Surrogate-model predictions for real and hypothetical materials:

Compound & Space group & Method & Highest transverse thin-film piezoelectric coefficient e$_{31}$,f [C m⁻²] \\
\hline
Sr$_{4}$Ti$_{4}$O$_{11}$ & Pm & ML-r2SCAN+U and HSE06 & 1.42 \\
Sr2ScGaSe5 & Cmc21 & ML-r2SCAN+rVV10 and r2SCAN & 0.210 \\
Cs6Mg3CdS10 & P-43m & ML-r²SCAN & 0.156 \\
InAsO3 & R3m & ML-r²SCAN & 0.97 \\
Sb$_{7}$Ta$_{3}$O$_{18}$ & P1 & ML-r²SCAN & 1.33 \\
Gd2AlO3N & P3m1 & ML-r²SCAN & 0.85 \\
Sr$_{2}$YInS$_{5}$ & Cmc2$_{1}$ & ML-r²SCAN & 0.304 \\
Cu$_{2}$BeSnTe$_{4}$ & I-42m & ML-r²SCAN & 0.103 \\
BeGeAs2 & P-4m2 & ML-r²SCAN & 0.216 \\
YBe$_{2}$TaN$_{4}$ & Pmn2$_{1}$ & ML-r²SCAN & 1.37 \\
Zn$_{2}$SnTe$_{4}$ & I-42m & ML-r2SCAN+rVV10 and r2SCAN & 0.089 \\
MgAsF$_{5}$ & Cc & ML-r²SCAN & 0.317 \\
Ag$_{8}$TiSe$_{6}$ & Pmn2$_{1}$ & ML-r2SCAN+rVV10 and r2SCAN & 0.60 \\
AgBS$_{2}$ & I-42d & ML-r²SCAN & 0.49 \\
SrNa2HfS4 & I222 & ML-r2SCAN+rVV10 and r2SCAN & 0.51 \\
BaY$_{2}$TiO$_{6}$ & C2 & ML-r2SCAN+U and HSE06 & 0.229 \\
FeAlTiO$_{5}$ & Cmc2$_{1}$ & ML-r2SCAN+U and HSE06 & 0.311 \\
ordered BaTe$_{0.5}$S$_{2.5}$ & Cm & ML-r2SCAN+rVV10 and r2SCAN & 0.190 \\
CrCeFeO$_{6}$ & P4$_{2}$nm & ML-PBEsol+U & 1.01 \\
ZnCrP2S6 & P21 & ML-r2SCAN+rVV10 and r2SCAN & 0.179 \\
Ba2MgSbAs & Cmc21 & ML-r2SCAN+rVV10 and r2SCAN & 0.58 \\
PtAs2S6 & C2 & ML-r2SCAN+rVV10 and r2SCAN & 0.229 \\
SrAu2SiS4 & I222 & ML-r2SCAN+rVV10 and r2SCAN & 0.77 \\
ordered AlSb$_{0.5}$P$_{0.5}$ & P-4m2 & ML-r²SCAN & 0.068 \\
TiRhSb & F-43m & ML-r²SCAN & 1.11 \\
Zn$_{3}$Al$_{14}$O$_{24}$ & Cm & ML-r²SCAN & 0.110 \\
Bi4Te5Se & Cm & ML-r2SCAN+rVV10 and r2SCAN & 0.336 \\
CsLa(CO$_{3}$)$_{2}$ & Pmc2$_{1}$ & ML-r²SCAN & 0.072 \\
K$_{2}$Mg$_{2}$(CO$_{3}$)$_{3}$ & Amm2 & ML-r²SCAN & 0.304 \\
Sr$_{2}$Lu$_{2}$O$_{5}$ & Ima2 & ML-r²SCAN & 0.71 \\
SrCaZnP$_{2}$ & Cmc2$_{1}$ & ML-r²SCAN & 1.35 \\
ZnB2Te3Se & P1 & ML-r2SCAN+rVV10 and r2SCAN & 0.190 \\